Surrogate-model predictions

{"formula": "N1 Ta1", "sg": "P6̄m2, No. 187", "case": "V_N-mediated Al_N diffusion, WC-type", "xc": "ML-estimated r²SCAN", "migration barrier [eV]": 5.01}
{"formula": "SrTiO3", "sg": "I4/mcm", "case": "Cd migration by the interstitial mechanism, tetragonal, charge +2", "xc": "ML-predicted r²SCAN", "migration barrier [eV]": 0.89}
{"formula": "CaF2", "sg": "Fm-3m", "case": "Sb migration by the interstitial mechanism, fluorite-type, charge -1", "xc": "surrogate HSE", "migration barrier [eV]": 0.7}
{"formula": "B1 N1", "sg": "F4̄3m, No. 216", "case": "migration of the chromium interstitial, zinc-blende, 1+ charge state", "xc": "ML-estimated HSE", "migration barrier [eV]": 1.94}
{"formula": "Ga1 Sb1", "sg": "F4̄3m, No. 216", "case": "V_Ga-mediated Ni_Ga diffusion, zinc-blende, 1+ charge state", "xc": "ML-estimated HSE", "migration barrier [eV]": 1.34}
{"formula": "In2 O3", "sg": "Ia3̄, No. 206", "case": "migration of the palladium interstitial, bixbyite, 3+ charge state", "xc": "surrogate r²SCAN", "migration barrier [eV]": 1.31}
{"formula": "O4 Si1 Zr1", "sg": "I4₁/amd, No. 141", "case": "migration of the titanium interstitial, zircon-type, neutral charge state", "xc": "surrogate r²SCAN", "migration barrier [eV]": 0.69}
{"formula": "Al2 O3", "sg": "R3̄c, No. 167", "case": "migration of the germanium interstitial, corundum, 2+ charge state", "xc": "ML-estimated r²SCAN", "migration barrier [eV]": 2.48}